Ba3Ru2O8 (C2/m)
functional: ML-r2SCAN
bulk modulus B: 73 GPa

monoclinic barium ytterbium tantalum oxide (Ba2YbTaO6) (#12)
functional: ML-r2SCAN
bulk modulus B: 145 GPa

rhombohedral intermetallic ZnCa2LaIn4 (#166)
functional: ML-r2SCAN
bulk modulus B: 43 GPa

tetragonal intermetallic MnNiIrAl (#119)
functional: ML-r2SCAN
bulk modulus B: 197 GPa

triclinic cobalt tin selenide (Co2Sn3Se3) (#1)
functional: ML-r2SCAN
bulk modulus B: 82 GPa

tetragonal intermetallic LaY5Al4 (#123)
functional: ML-r2SCAN
bulk modulus B: 54 GPa

rhombohedral TmOF (#166)
functional: ML-r2SCAN
bulk modulus B: 159 GPa

tetragonal ordered IrIn0.5Ga0.5 (#123)
functional: ML-r2SCAN
bulk modulus B: 217 GPa